Machine-learning estimates, not calculations

Crystal  Symmetry  Case  Theory  Remark  Result
rutile TiO2  -  Be–In complex (Be_{Ti}–In_{Ti})  ML-HSE  -  E_b (positive means attraction) for neutral pair from neutral constituents 0.63 eV
diamond cubic Si  Fd-3m, No. 227  Ag–Se complex (Ag_{Si}–Se_{Si})  ML-estimated HSE  -  E_b (positive means attraction) for neutral pair from neutral constituents 2.24 eV
InGaZnO4  P2/m, No. 10  Cd–Si complex (Cd_{Zn}–Si_{Zn}), alloy with ordered site occupancy  surrogate HSE  -  E_b (positive means attraction) for E_F at midgap 0.15 eV
monoclinic HfO2  -  Cd–Zr complex (Cd_{Hf}–Zr_{Hf})  ML-estimated HSE  -  E_b (positive means attraction) for (Cd_{Hf}-Zr_{Hf})^{-} formed from Cd_{Hf}^{-} + Zr_{Hf}^{0} 0.06 eV
β-Ga2O3  C2/m  La on Ga's site next to Mo on Ga's site  surrogate HSE  -  E_b (positive means attraction) for (La_{Ga}-Mo_{Ga})^{2+} formed from La_{Ga}^{0} + Mo_{Ga}^{2+} 0.09 eV
2H-MoS2  P6_3/mmc, No. 194  Ba–P complex (Ba_{Mo}–P_{S})  ML-HSE  -  E_b (positive means attraction) for (Ba_{Mo}-P_{S})^{-} formed from Ba_{Mo}^{0} + P_{S}^{-} 0.7 eV
C  Fd-3m  Te migration by the vacancy mechanism, diamond-cubic, on C's site, paired with a vacancy of C, charge -2  estimated HSE  -  migration barrier 9.98 eV
alpha-Al2O3  R-3c, No. 167  Cl–Re complex (Cl_{O}–Re_{Al})  ML-estimated HSE  shallow levels aren't counted  (-/2-) defect level above the top of the valence band 7.77 eV
wurtzite GaN  P63mc  O on N's site next to Ti on Ga's site  ML-predicted HSE  shallow levels aren't counted  (2+/+) defect level above the top of the valence band 2.03 eV
alpha-quartz SiO2  -  Zn–Na complex (Zn_{Si}–Na_{i})  ML-HSE  -  E_b (positive means attraction) for (Zn_{Si}-Na_{i})^{+} formed from Zn_{Si}^{0} + Na_{i}^{+} 0.67 eV
ZB InP  -  N–Sn complex (N_{P}–Sn_{In})  surrogate HSE  shallow levels aren't counted  (0/-) defect level above the top of the valence band 1.33 eV
4H-SiC  -  Be–Zn complex (Be_{Si}–Zn_{Si})  estimated HSE  shallow levels aren't counted  (2-/3-) defect level above the top of the valence band 1.58 eV
monoclinic ZrO2  P2_1/c, No. 14  Be–C complex (Be_{Zr}–C_{O})  ML-predicted HSE  -  E_b (positive means attraction) for neutral pair from neutral constituents 6.09 eV
GaAs  F-43m, No. 216  interstitial C (C_{i}) diffusion, zinc-blende, +2 charge state  ML-predicted HSE  -  migration barrier 0.98 eV
α-quartz GeO2  P3_121, No. 152  C–K complex (C_{Ge}–K_{Ge})  ML-predicted HSE  -  E_b (positive means attraction) for (C_{Ge}-K_{Ge})^{3+} formed from C_{Ge}^{+} + K_{Ge}^{2+} 1.37 eV
HfZrO4  Pc  Ca on Hf's site next to Re on Zr's site, an ordered alloy  surrogate HSE  -  E_b (positive means attraction) for (Ca_{Hf}-Re_{Zr})^{-} formed from Ca_{Hf}^{2-} + Re_{Zr}^{+} 0.48 eV
wurtzite AlN  P63mc  Re on Al's site next to Sc on Al's site  estimated HSE  shallow levels aren't counted  (0/-) defect level below the bottom of the conduction band 1.12 eV